Learned estimates of DFT results for possibly hypothetical materials:

Cd4CaS5 [I-4, tetragonal], Cd on the S site, in the growth that favours it most / ML-r2SCAN with HSE06 band edges (remark: further charges may be stable) / ΔH_f (E_F = E_VBM + E_g/2) 1.44 eV
Fe2BiP3O12 [P63/m, hexagonal] / ML-r2SCAN+U and HSE06 / clamped-ion dielectric permittivity ε(∞) 3.48
SrGeTeO6 [P-6c2], (10-10) surface / ML-DFT (r2SCAN) / valence band maximum below the vacuum level 6.89 eV
Mn11H14N3O5I [P-1] / ML-r2SCAN+rVV10 / E_form -0.77 eV atom⁻¹
monolayer WS2 on PtTe2 / ML-r2SCAN+rVV10 / work of adhesion W_adh for rigid separation 0.27 J m-2
Ca2MgMoO6(110) surface [Fm-3m, cubic], from the bulk band edges / ML-DFT (r2SCAN) / valence band maximum below the vacuum level 6.65 eV
Ra3CoCuO6 [I4/mcm, tetragonal] / ML-r2SCAN+U / modulus of rigidity (G) 42.0 GPa
Ni3Rh2Cu(011) surface [Fddd, orthorhombic] / ML-DFT (r2SCAN) / E_vac − E_F 4.63 eV